These calculated values have been blurred a little, so none is exact.

With exchange and correlation described by approximate r2SCAN+rVV10 with HSE06 band edges, the conduction band offset ΔEc (positive if lower in ZrSSe) for monolayer ZrSeS stacked on monolayer ZrSSe is 0.22 eV.
For reference, the approximate r2SCAN+rVV10 with HSE06 band edges conduction band offset ΔEc (positive if lower in PtSSe) for monolayer In2Se3-tet stacked on monolayer PtSSe is about -0.41 eV.
For monolayer PbBi2Te4 stacked on monolayer WSi2N4, we find the approximate r2SCAN+rVV10 with HSE06 band edges conduction band offset ΔEc (positive if lower in WSi2N4) to be -2.01 eV.
The approximate r2SCAN+rVV10 with HSE06 band edges value of the conduction band offset ΔEc (positive if lower in MoO3) for WSSe on MoO3 (remark: unreliable, as it has next to no gap) is 1.74 eV.
The conduction band offset ΔEc (positive if lower in TiNBr) for monolayer BN stacked on monolayer TiNBr, according to approximate r2SCAN+rVV10 with HSE06 band edges, is about 4.23 eV.
Note on monolayer PbI2 stacked on monolayer SnS: conduction band offset ΔEc (positive if lower in SnS) with approximate r2SCAN+rVV10 with HSE06 band edges is about -1.5 eV.
The approximate r2SCAN+rVV10 with HSE06 band edges result for the conduction band offset ΔEc (positive if lower in WTeSe) of HfSe3 on WTeSe is about -0.7 eV.
Our approximate r2SCAN+rVV10 with HSE06 band edges estimate of the conduction band offset ΔEc (positive if lower in HgI2) for monolayer MgAl2Se4 stacked on monolayer HgI2 is about 0.7 eV.
For the conduction band offset ΔEc (positive if lower in MoSi2N4) for monolayer HfS3 stacked on monolayer MoSi2N4, the approximate r2SCAN+rVV10 with HSE06 band edges value is -1.09 eV.
For the conduction band offset ΔEc (positive if lower in WSeTe) of monolayer MoS2 stacked on monolayer WSeTe, approximate r2SCAN+rVV10 with HSE06 band edges yields about -1.39 eV.
Q: What is the approximate r2SCAN+rVV10 with HSE06 band edges conduction band offset ΔEc (positive if lower in Mo0.25W0.75Te2) for Ca(OH)2 on Mo0.25W0.75Te2? A: about 2.74 eV.
The approximate r2SCAN+rVV10 with HSE06 band edges prediction for the conduction band offset ΔEc (positive if lower in InSe) of monolayer MoSe2 stacked on monolayer InSe is 0.6 eV.
In the approximate r2SCAN+rVV10 with HSE06 band edges description of monolayer MoxW1−xS2 (x = 0.5) stacked on monolayer MoSe2, the conduction band offset ΔEc (positive if lower in MoSe2) is about -0.09 eV.
According to approximate r2SCAN+rVV10 with HSE06 band edges, the conduction band offset ΔEc (positive if lower in MoSi2N4) for monolayer ZrNCl stacked on monolayer MoSi2N4 equals about -0.48 eV.
[approximate r2SCAN+rVV10 with HSE06 band edges] The conduction band offset ΔEc (positive if lower in WS2) for monolayer PtSSe stacked on monolayer WS2 is 0.00 eV.
Using approximate r2SCAN+rVV10 with HSE06 band edges, we find that the conduction band offset ΔEc (positive if lower in SiH) for monolayer PbI2 stacked on monolayer SiH is about -2.1 eV.
Going by approximate r2SCAN+rVV10 with HSE06 band edges, the conduction band offset ΔEc (positive if lower in MoSSe) for monolayer HgI2 stacked on monolayer MoSSe should be 0.08 eV.
